Predictions of a model fitted to DFT for possibly hypothetical materials (not simulated directly)

We ran ML-DFT-r2SCAN on La₃CuLu₃Si₂ (P-62m) and found that its predicted band gap is 0.00 eV.

We ran ML-r2SCAN+rVV10 with HSE06 band edges on a film of Mo(110) on ZrO₂(210) (polar orthorhombic hafnia structure) and found that its electron barrier is 1.58 eV.

We ran ML-r2SCAN+rVV10 with HSE06 band edges on the SrO(100)/hexagonal Si₃N₄(11-20) heterointerface and found that its valence offset (film less substrate) is -0.98 eV.

When a-SiO₂–SrO (77 mol% SiO₂, 23 mol% SrO) is calculated with ML-DFT-HSE06 (remark: a learned potential made the glass), the predicted gap with tail states is 5.41 eV.

When amorphous Si96Ta4 oxide is calculated with ML-DFT-r2SCAN (remark: a learned potential made the glass), the predicted gap with tail states is 4.99 eV.

We ran an ML model of a dielectric-dependent hybrid with spin–orbit coupling on CaHfO3/Ba0.5Sr0.5Hf0.25Sn0.75O3 on KTaO3(001) (remark: this method failed a lab check) and found that its electron barrier from the first layer into the second is -1.68 eV.

We ran ML-r2SCANh on LiYI4 (P2/m) and found that its formation energy is -1.61 eV per atom.

When KYOS (R3m) is calculated with ML-r2SCAN+rVV10, the mean electron effective mass is 0.71 electron masses.

When the (0001) surface of Sb2S3 (R-3m) (from the bulk band edges) is calculated with ML-r2SCAN+rVV10, the ionization potential is 5.65 eV.

We ran ML-DFT-r2SCAN on the (001) surface of KNdW2O8 (C2/m) and found that its surface energy is 0.59 J/m².

We ran ML-r2SCAN+rVV10 with HSE06 band edges on Pm-3m PrCd(111) on P63mc AlN(11-20) (remark: this method failed a lab check; 4f levels left out) and found that its electron barrier is 2.62 eV.

We ran ML-r2SCAN+rVV10 on Rh(111) on LaPO4(010) (monazite structure) (remark: this method failed a lab check) and found that its work of separation is 0.77 J/m².